- SrThO3 [Pnma]: ML-HSE06 electronic part of the relative permittivity (εel) 3.74
- Bi15PdV16O64 [Imm2], at T = 300 K: ML-r²SCAN+U lattice thermal conductivity without isotope scattering 1.13 W/m-K
- amorphous Si18.7Hf13.3Zr1.3O66.7: ML-r²SCAN with HSE06's shift (remark: a learned potential made the glass; this method failed a lab check) estimated Tauc-plot optical bandgap 5.96 eV
- AlAs1−xPx (x = 0.125)–InxAl1−xP (x = 0.5625) heterointerface grown on Al0.5Ga0.5As(001): ML-HSE06 + spin-orbit coupling (remark: this method failed a lab check) ΔEv (AlAs0.875P0.125 relative to In0.5625Al0.4375P) 0.11 eV
- zinc metaphosphate (100) surface [Pbcn], from the bulk band edges: ML-r2SCAN ionization potential (IP) 7.36 eV
- amorphous Y3N2 (mass density 3.317 g cm⁻³): ML-r²SCAN+rVV10 (remark: a learned potential made the glass) energy of formation -0.94 eV per atom
- Y2Si2O7(111)/Zn(0001) interface: ML-r²SCAN+rVV10 (remark: this method failed a lab check) work of interfacial separation per unit area 0.57 J/m²
- PbF2(111)/CuZn(110) interface: ML-r²SCAN+rVV10 with HSE06 band edges n-type SBH 2.26 eV
- BiAsSe3 (0001) surface [R-3], from the bulk band edges: ML-r2SCAN ionization potential (IP) 5.48 eV
- o-hafnium dioxide [Pca21], point defect Si_{Hf}: ML-PBE0 (remark: further charges may be stable) (0/1-) charge transition level above the VBM 5.24 eV
- β-Ga2O3(-201)/TiNi interface: ML-r2SCAN interfacial energy -3.53 J/m²
- strontium sulphide [Fm-3m], point defect H_{i}: ML-HSE06 (remark: further charges may be stable) (1+/0) charge transition level above the VBM 2.27 eV